## SrPdTeO₆ (No. 149)
ML-r2SCAN+rVV10 results
mean κ_lat at 300 K with no phonon–isotope scattering (r2SCAN phonon BTE): 11.1 W/mK

## Sc₃Ni₂Os₄(201̄) surface (No. 12)
ML-r²SCAN results
WF: 3.31 eV